ML-r2SCAN meta-GGA predicts that Pd2Ni (P63/mmc) has a formation energy of 0.0 eV per atom. ML-r²SCAN+rVV10 gives amorphous As34Ge7In7Se52 (remark: a learned potential made the glass) a Young's modulus of 20 GPa. ML-r²SCAN+U predicts that the (100) surface of Hf2SiO6 (C2/c) has a surface energy of 1.2 J/m². ML-r²SCAN+rVV10 predicts that a film of InSe(0001) [P63/mmc] on cubic Cs2GeF6(110) (remark: this method failed a lab check) has a work of separation of 0.2 J/m². ML-r²SCAN+U predicts that LaCaFeO4(O2) (P1) has a formation energy of -2.1 eV per atom. ML-GGA-PBEsol predicts that Ca8Al3Cu12Ge (P1) has a resistivity at 300 K of 42 μΩ cm. ML-r²SCAN+U predicts that KTi3Zr2O(PO4)6 (P-31c) has a predicted band gap of 0.0 eV. ML-r2SCAN meta-GGA predicts that the (110) surface of Rb2ZnSnTe4 (I-42m) has an ionization potential of 3.2 eV. ML-r2SCAN meta-GGA gives Mg2RhBi2 (C2/m) a formation energy of -0.3 eV per atom. ML-HSE06 hybrid DFT predicts that fluorine substituting for tellurium (FTe) in CuIn3P2Te2 (P-4m2) (remark: further charges may be stable) has a transition level above valence band (+1/0) of 0.8 eV. ML-r²SCAN0 predicts that Nb5O12F (Pmma) (remark: without LO-TO splitting) has a highest zone-center phonon frequency of 955 cm⁻¹. ML-HSE06 hybrid DFT predicts that melt-quenched amorphous Si33.3Sc5O37N24.7 (remark: a learned potential made the glass) has a predicted gap with tail states of 4.2 eV. ML-r2SCAN meta-GGA gives the (30-1) surface of ScPtGaSi (C2/m) a surface energy of 1.4 J/m². ML-r2SCAN meta-GGA gives Hf2Si on AlAs(001) an interface energy of 0.8 J/m². ML-r²SCAN+rVV10 gives amorphous Ge25Se54Hf21 (remark: a learned potential made the glass) a density of 6.5 g/cm³. ML-HSE06 hybrid DFT gives S on P's site in KNaCuP (P21/m) (remark: further charges may be stable) a transition level above valence band (0/-1) of 1.5 eV. ML-HSE06 hybrid DFT predicts that Mg4PSe2Cl (I-4) has a predicted band gap of 3.1 eV. ML-r2SCAN meta-GGA gives amorphous Ta53Zr47 oxide (remark: a learned potential made the glass) a static dielectric constant of 21. ML-r²SCAN+rVV10 predicts that melt-quenched amorphous AgSbTeS (atomic ratio Ag:Sb:Te:S = 34:19:12:35) (remark: a learned potential made the glass) has a Young's modulus of 31 GPa. ML-r²SCAN+rVV10 gives the (331) surface of Mg4Te3S (P-43m) a surface energy of 0.6 J/m². ML-r²SCAN+rVV10 predicts that amorphous La81H19 at 2.191 g/cm³ (remark: a learned potential made the glass) has a Young's modulus of 37 GPa. ML-HSE06 hybrid DFT predicts that the (10-11) surface of Rb2PuTa3O12 (R-3m) (from the bulk band edges) has an ionization potential of 7.3 eV. ML-r2SCAN meta-GGA predicts that Pr4PdHg (F-43m) has a plasma frequency of 1.5 eV. ML-r²SCAN+rVV10 gives 1L HfSe2 supported on Cd(0001) a unrelaxed work of separation of 0.5 J/m². ML-GGA-PBEsol predicts that CaSn3Pt2 (P-6m2) has a resistivity at 300 K of 21 μΩ cm. ML-HSE06 hybrid DFT predicts that Rb6BeGa2Ge4As10 (I-4) has a predicted band gap of 1.6 eV. ML-G0W0 with spin-orbit coupling gives Sc2ZrO6 (P312) a predicted band gap of 5.4 eV. ML-r²SCAN+rVV10 with HSE06 band edges gives 1L MoTe2 supported on Sb(01-12) (remark: this method failed a lab check) an electron barrier of 0.5 eV. an ML model of a dielectric-dependent hybrid + SOC gives SrZr0.75Hf0.25O3/CaSnO3 on SrTiO3(001) (remark: this method failed a lab check) a hole barrier from the first layer into the second of 0.4 eV. ML-r2SCAN meta-GGA predicts that an Al6As4O15(120) slab (P-1) (from the bulk band edges) has an ionization potential of 6.8 eV. ML-GW (G0W0@HSE06) gives K6NiMnH2S4O12Cl4 (Cm) a predicted band gap of 6.2 eV. ML-HSE06 hybrid DFT predicts that the (111) surface of LaTeF (P4/nmm) (from the bulk band edges) has an ionization potential of 4.5 eV.